Calculated results with some random noise added

formula & system & method & remark & result \\
\hline
low quartz (silicon(IV) oxide) & S-C pair (S_{O}–C_{O}) & approximate DFT-HSE06 & C_O–S_O(-1) has rearranged away from the named sites & binding energy (positive if they attract) (C_O(-1) + S_O(0) → C_O–S_O(-1)) 0.82 eV \\
GaN (gallium mononitride) & H-Zn pair (Hᵢ–Zn_{Ga}) & approximate DFT-HSE06 & - & binding energy (positive if they attract) (between neutral defects) 3.88 eV \\